{"compound": "Ba₂NI", "space_group": "P4₂nm, no. 102", "method": "ML-r2SCAN+SOC", "valence spin splitting coefficient α [eV Å]": 0.1306}
{"compound": "HgNaO", "space_group": "C2/m, no. 12", "method": "ML-r2SCAN+SOC", "valence spin splitting coefficient α [eV Å]": 0.0000}
{"compound": "Rb₂Sb₂OF₁₀", "space_group": "P2₁/c, no. 14", "method": "ML-r2SCAN+SOC", "valence spin splitting coefficient α [eV Å]": 0.0000}
{"compound": "BiCl₃O₁₂", "space_group": "P6₃/m, no. 176", "method": "ML-r2SCAN+SOC", "valence spin splitting coefficient α [eV Å]": 0.0000}
{"compound": "K2LiInAs2", "space_group": "Ibam", "method": "ML-r2SCAN+SOC", "valence spin splitting coefficient α [eV Å]": 0.0000}
{"compound": "PbK₂S₂", "space_group": "P2₁/c, no. 14", "method": "ML-r2SCAN+SOC", "valence spin splitting coefficient α [eV Å]": 0.0000}
{"compound": "Cs₃NbOHF₇", "space_group": "C2/c, no. 15", "method": "ML-r2SCAN+SOC", "valence spin splitting coefficient α [eV Å]": 0.0000}
{"compound": "KBSe₂", "space_group": "C2/c, no. 15", "method": "ML-r2SCAN+SOC", "valence spin splitting coefficient α [eV Å]": 0.0000}
{"compound": "Bi₂Ba₃Se₂S₄", "space_group": "R-3m, no. 166", "method": "ML-r2SCAN+SOC", "valence spin splitting coefficient α [eV Å]": 0.0000}
{"compound": "LiAg₃I₄", "space_group": "I-42m, no. 121", "method": "ML-r2SCAN+SOC", "valence spin splitting coefficient α [eV Å]": 0.0979}
{"compound": "TiCs₂RaS₄", "space_group": "I222, no. 23", "method": "ML-r2SCAN+SOC", "valence spin splitting coefficient α [eV Å]": 0.0765}
{"compound": "Al₂Sr₅Ge₂N₈", "space_group": "Pbcn, no. 60", "method": "ML-r2SCAN+SOC", "valence spin splitting coefficient α [eV Å]": 0.0000}
{"compound": "Bi₂Ba₂O₂Se₃", "space_group": "C2/m, no. 12", "method": "ML-r2SCAN+SOC", "valence spin splitting coefficient α [eV Å]": 0.0000}
{"compound": "V₄Be₆ThAc₈O₃₀", "space_group": "P-1, no. 2", "method": "ML-r2SCAN+SOC", "valence spin splitting coefficient α [eV Å]": 0.0000}
{"compound": "Zn₈K₂Sb₃P₃", "space_group": "I4₁/a, no. 88", "method": "ML-r2SCAN+SOC", "valence spin splitting coefficient α [eV Å]": 0.0000}
{"compound": "ZrBr₂I₂", "space_group": "P2/c, no. 13", "method": "ML-r2SCAN+SOC", "valence spin splitting coefficient α [eV Å]": 0.0000}
{"compound": "FrYTe₂O₈", "space_group": "Cmc2₁, no. 36", "method": "ML-r2SCAN+SOC", "valence spin splitting coefficient α [eV Å]": 0.0841}
{"compound": "C₁₂H₁₈Cl₃NO₂Si₂Ti", "space_group": "P-1, no. 2", "method": "ML-r2SCAN+SOC", "valence spin splitting coefficient α [eV Å]": 0.0000}
{"compound": "BeSi2Te", "space_group": "R3m", "method": "ML-r2SCAN+SOC", "valence spin splitting coefficient α [eV Å]": 0.1316}
{"compound": "CuGaCSe₃", "space_group": "C2/m, no. 12", "method": "ML-r2SCAN+SOC", "valence spin splitting coefficient α [eV Å]": 0.0000}
{"compound": "ZnSnS₂O₈", "space_group": "R-3, no. 148", "method": "ML-r2SCAN+SOC", "valence spin splitting coefficient α [eV Å]": 0.0000}
{"compound": "CaNa₃Fr₃Br₈", "space_group": "P-1, no. 2", "method": "ML-r2SCAN+SOC", "valence spin splitting coefficient α [eV Å]": 0.0000}
{"compound": "Sc₂BaTe₄", "space_group": "Pnma, no. 62", "method": "ML-r2SCAN+SOC", "valence spin splitting coefficient α [eV Å]": 0.0000}
{"compound": "SiGe₃Mo₂W₆O₃₂", "space_group": "P-1, no. 2", "method": "ML-r2SCAN+SOC", "valence spin splitting coefficient α [eV Å]": 0.0000}